According to ML-r2SCAN with HSE06 band edges, AlGaN2 (000-1) contacted by ScAs (remark: this method failed a lab check) has a Schottky barrier to the conduction band of 1.80 eV. According to ML-r2SCAN with HSE06 band edges, Ge (111) contacted by TaTe2 (remark: this method failed a lab check) has a Schottky barrier to the conduction band of 0.57 eV. According to ML-r2SCAN with HSE06 band edges, 3C-SiC (110) contacted by HfZn2 (remark: this method failed a lab check) has a Schottky barrier to the conduction band of 0.51 eV. According to ML-r2SCAN with HSE06 band edges, MgAg on AlSb(110) (remark: this method failed a lab check) has a Schottky barrier to the conduction band of 0.92 eV. According to ML-r2SCAN with HSE06 band edges, ZnTe (110) contacted by Zr2Si (remark: this method failed a lab check) has a Schottky barrier to the conduction band of 0.92 eV. According to ML-r2SCAN with HSE06 band edges, O-terminated diamond (100) contacted by Ti3Rh5 (remark: this method failed a lab check) has a Schottky barrier to the conduction band of 3.27 eV. According to ML-r2SCAN with HSE06 band edges, O-terminated diamond (111) contacted by WC (remark: this method failed a lab check) has a Schottky barrier to the conduction band of 3.13 eV. According to ML-r2SCAN with HSE06 band edges, NbPt2 on c-BN(110) (remark: this method failed a lab check) has a Schottky barrier to the conduction band of 3.14 eV. According to ML-r2SCAN with HSE06 band edges, 3C-SiC (100) contacted by Cr3Ge (remark: this method failed a lab check) has a Schottky barrier to the conduction band of 0.41 eV. At the ML-r2SCAN with HSE06 band edges level, GaN (0001) contacted by NiSb (remark: this method failed a lab check) shows a Schottky barrier to the conduction band of 0.79 eV. At the ML-r2SCAN with HSE06 band edges level, 3C-SiC (100) contacted by V5Si3 (remark: this method failed a lab check) shows a Schottky barrier to the conduction band of 0.40 eV. At the ML-r2SCAN with HSE06 band edges level, AlN (0001) contacted by VZn3 (remark: this method failed a lab check) shows a Schottky barrier to the conduction band of 2.53 eV. At the ML-r2SCAN with HSE06 band edges level, O-terminated diamond (110) contacted by TiSi2 (remark: this method failed a lab check) shows a Schottky barrier to the conduction band of 3.16 eV. At the ML-r2SCAN with HSE06 band edges level, β-Ga2O3 (100) contacted by Tb (remark: this method failed a lab check; 4f levels left out) shows a Schottky barrier to the conduction band of 0.06 eV. According to ML-r2SCAN with HSE06 band edges, InAs (100) contacted by Ta3Sn (remark: this method failed a lab check) has a Schottky barrier to the conduction band of -0.32 eV. At the ML-r2SCAN with HSE06 band edges level, diamond (110) contacted by Zr2Si (remark: this method failed a lab check) shows a Schottky barrier to the conduction band of 4.29 eV. At the ML-r2SCAN with HSE06 band edges level, ZnSe (001) contacted by YRh (remark: this method failed a lab check) shows a Schottky barrier to the conduction band of 0.55 eV. At the ML-r2SCAN with HSE06 band edges level, 4H-SiC (000-1) contacted by Ti5Ge3 (remark: this method failed a lab check) shows a Schottky barrier to the conduction band of 1.28 eV. At the ML-r2SCAN with HSE06 band edges level, ScPd3 on InGaAs2(001) (remark: this method failed a lab check) shows a Schottky barrier to the conduction band of -0.13 eV. According to ML-r2SCAN with HSE06 band edges, AlGaN2 (10-10) contacted by LaOs2 (remark: this method failed a lab check) has a Schottky barrier to the conduction band of 2.06 eV. At the ML-r2SCAN with HSE06 band edges level, Si (100) contacted by YSb, with interfacial C (remark: this method failed a lab check) shows a Schottky barrier to the conduction band of 0.35 eV. According to ML-r2SCAN with HSE06 band edges, diamond (100) contacted by Ti2Ga3 (remark: this method failed a lab check) has a Schottky barrier to the conduction band of 3.82 eV. According to ML-r2SCAN with HSE06 band edges, Ga2AsSb (110) contacted by YRh (remark: this method failed a lab check) has a Schottky barrier to the conduction band of -0.01 eV. At the ML-r2SCAN with HSE06 band edges level, β-Ga2O3 (100) contacted by YCu2 (remark: this method failed a lab check) shows a Schottky barrier to the conduction band of 0.08 eV.